ML-r2SCAN+U shifted to the HSE06 gap predicts that ZrCaF$_6$ in No. 148 has a n$_∞$ of 1.409.
ML-r2SCAN+rVV10 shifted to the HSE06 gap gives ordered CdI$_{0.5}$Br$_{1.5}$ in No. 12 a n$_∞$ of 2.04.